Neural-network predictions for materials that may not exist (not calculations).

When R-3m KPrS2(10-14) on P-3m1 MgI2(0001) is calculated with ML-r2SCAN+rVV10 (remark: this method failed a lab check), the work of separation is 0.26 J m⁻².
We ran ML-r2SCAN+rVV10 on tetragonal Ca$_4$Sb$_2$O(001) on top of rhombohedral Ga$_2$O$_3$(0001) (remark: this method failed a lab check) and found that its work of separation is 1.55 J m⁻².
When hexagonal TaSi$_2$(0001) on top of orthorhombic AlGaN$_2$(100) [wurtzite (11-20)] is calculated with ML-r2SCAN+rVV10 (remark: this method failed a lab check), the work of separation is 2.59 J m⁻².
We ran ML-r2SCAN+rVV10 on Pnma Pd3B(010) on Pnma LaGaO3(001) (remark: this method failed a lab check) and found that its work of separation is 1.55 J m⁻².